Surrogate-model predictions

formula, method, remark, work of interfacial separation [J m⁻²]
BaMoO3(100) deposited on In6S7(101), ML-predicted r2SCAN+rVV10, this method failed a lab check: work of separation, 1.05
bcc W(100) deposited on Ti5Al2C3(0001), ML-predicted r2SCAN+rVV10, -, 4.65